Machine-learning estimates for real and hypothetical materials.

At the ML model of the study of adsorption in HSE06+D4 (starting from r²SCAN's structures) level, the (0001) face of CuPb3Zr5 [P63/mcm] shows a hydrogen adsorption energy E_ads at the HSE06-D4 level of -1.30 eV. At the ML-r²SCAN level, SrNb3O6 [Immm] shows an αV/3 at room temperature of 7.0 10⁻⁶/K. At the ML model of the study of adsorption in HSE06+D4 (starting from r²SCAN's structures) level, the (110) face of Cu5Si [C2/m] shows a hydrogen adsorption energy E_ads at the HSE06-D4 level of -0.26 eV. According to ML-HSE06, ZnCaSiCF12 [Cmce] has a predicted band gap Eg of 8.62 eV. At the ML-r²SCAN level, Pt2RhCo2 [Pmmm] shows a predicted band gap Eg of 0.00 eV. According to ML-r²SCAN+rVV10, Cu(111)/PdCoO2(01−12) (remark: this method failed a lab check) has an ideal work of separation (W_sep) of 2.11 J/m². At the ML-r²SCAN+rVV10 level, KFrBr2 [R-3m] shows a me* of 0.36 m0. According to ML-r²SCAN with hybrid band edges, the interface between amorphous Si0.1Ti0.9O2 and 1L-MoS2 (remark: a learned potential made the glass; this method failed a lab check) has a conduction-edge offset (Ti0.9Si0.1O2 minus MoS2) of 0.53 eV. According to ML-r²SCAN+rVV10, SrO(100) [Fm-3m] deposited on SrGeO3(11-1) [C2/c] (remark: this method failed a lab check) has a separation work of 0.61 J/m². At the ML-r²SCAN level, Ni3InSbS2 [R-3m] shows an αV/3 at room temperature of 15.4 10⁻⁶/K. At the ML-HSE06 level, the S(F) defect in YF3 [R-3c] (remark: further charges may be stable) shows a trap level Et − Ev (1+/0) of 3.82 eV. At the ML-HSE06 level, OsTi7Hf24Se64 [Cm] shows a predicted band gap Eg of 0.67 eV. According to ML-r²SCAN, Pd2Sn [C2/m] has a predicted band gap Eg of 0.00 eV. At the ML-r²SCAN level, Hg and Cd on each other's sites in MgHg2CdS4 [I-42m] (charge: 0) shows an E_f (close antisite pair) of 0.01 eV. According to ML-HSE06, Pd2AgF11 [Ibam] has an electronic dielectric constant of 4.12. According to ML-DD-RSH-CAM, the Cu(i) defect in CuCeS2 [P21/c] (remark: further charges may be stable) has a trap level Et − Ev (1+/0) of 2.34 eV.